Surrogate-model predictions

At the ML-HSE06 level, a complex of a Cd atom occupying a Ga site and Zn substituting for Ga in wurtzite GaN in P63mc shows a complex binding energy for total charge +1 of 0.43 eV.